Approximate values: calculated results with some random noise added.

Note that the approximate r2SCAN meta-GGA transition level ε(3−/2−) measured from the VBM for the C$_\text{Si}$–B$_\text{Si}$ center in beta-trisilicon tetranitride is about 4.85 eV.
Q: What is the approximate r2SCAN meta-GGA transition level ε(2−/−) measured from the VBM for Li on Be's site next to a vacancy of Be in wurtzite BeO (P63mc) (remark: Li_Be–v_Be can rearrange into a lower defect)? A: 2.3 eV.
For reference, the approximate HSE06 hybrid DFT transition level ε(0/2+) measured from the VBM for the Vac$_\text{In}$–O$_\text{P}$ center in zinc-blende indium monophosphide (F$\bar{4}$3m) (remark: O_P–v_In(+2) can rearrange into a lower defect; O_P–v_In can rearrange into a lower defect; the host may rearrange around O_P–v_In(+2)) is about 0.72 eV.
The approximate r2SCAN meta-GGA number for the transition level ε(0/+) measured from the VBM of the Cu$_\text{i}$–C$_\text{O}$ center in alpha-aluminum(III) oxide (R$\bar{3}$c) (remark: a level of C_O–Cu_i may be missing) is 2.94 eV.
If you need the transition level ε(0/+) measured from the VBM for the Y$_\text{Zr}$–F$_\text{O}$ center in ordered Hf$_{0.5}$Zr$_{0.5}$O$_{2}$ (Pc, ordered alloy), approximate r2SCAN meta-GGA gives about -0.14 eV.
Next is the W$_\text{In}$–N$_\text{O}$ center in indium gallium zinc oxide (P2/m, ordered alloy) (remark: N_O–W_In(+5) is lower with its parts further apart; the host may rearrange around N_O–W_In(+5); N_O–W_In(+5) may not be converged), where approximate r2SCAN meta-GGA puts the transition level ε(2+/5+) measured from the VBM at -0.26 eV.
Applied to the Si$_\text{Ge}$–S$_\text{Ge}$ center in alpha-germanium, approximate HSE06 hybrid DFT gives the transition level ε(+/2+) measured from the VBM as about -0.02 eV.
With approximate r2SCAN meta-GGA, the transition level ε(0/+) measured from the VBM for the F$_\text{i}$–Al$_\text{Ga}$ center in indium gallium zinc oxide (P2/m, ordered alloy) (remark: Al_Ga–F_i(+1) can rearrange into a lower defect; Al_Ga–F_i can rearrange into a lower defect) is -0.4 eV.
Method: approximate r2SCAN meta-GGA; property: transition level ε(2−/0) measured from the VBM; structure: Ga on Hf's site next to La on Hf's site in HfZrO4 (Pc, an ordered alloy) (remark: the host may rearrange around Ga_Hf–La_Hf(0)); value: 0.9 eV.
With approximate r2SCAN meta-GGA, the transition level ε(0/+) measured from the VBM for the Vac$_\text{Ga}$–Sc$_\text{Ga}$ center in hexagonal gallium mononitride (remark: Sc_Ga–v_Ga can rearrange into a lower defect) is about -0.5 eV.
[approximate r2SCAN meta-GGA] The transition level ε(0/+) measured from the VBM for Mg on Sc's site next to Si on Sc's site in cubic Sc2O3 (Ia-3) is 0.1 eV.
Method: approximate HSE06 hybrid DFT; property: transition level ε(3−/−) measured from the VBM; structure: Y on Hf's site next to a vacancy of O in HfZrO4 (Pc, an ordered alloy); value: about 5.02 eV.
Based on approximate r2SCAN meta-GGA, the transition level ε(4−/3−) measured from the VBM for the Vac$_\text{Ga}$–Ca$_\text{Ga}$ center in alpha-gallium mononitride (remark: Ca_Ga–v_Ga(-4) may not be converged; Ca_Ga–v_Ga can rearrange into a lower defect) is estimated at 1.66 eV.
